A fitted model's guesses (not first-principles results)

ML-r2SCAN with HSE06 band edges run on Ba₃Y₈ZnO₁₆ (P-4m2, tetragonal), native Zn interstitial, in the growth environment that most promotes this defect (remark: further charges may be stable) finished: formation energy ΔE_f with the Fermi level at the center of the bandgap = 0.82 eV
ML-HSE06 + spin-orbit coupling run on AlAs/In₀.₁₂₅Al₀.₀₆₂₅Ga₀.₈₁₂₅As₀.₅Sb₀.₅ heterojunction, (110) orientation, at the in-plane lattice constant of GaAs (remark: this method failed a lab check) finished: valence-band offset (AlAs minus In₀.₁₂₅Al₀.₀₆₂₅Ga₀.₈₁₂₅As₀.₅Sb₀.₅) = -1.30 eV
ML-r2SCAN with HSE06 band edges run on Ti₂AlC deposited on Si(110), with interfacial B (remark: this method failed a lab check) finished: electron injection barrier = 0.43 eV
ML-DD-RSH-CAM run on Ga₃AlP₄ (P-43m, cubic), Mn-for-Al substitution (remark: further charges may be stable) finished: transition level ε(0/-) measured from the VBM = 0.49 eV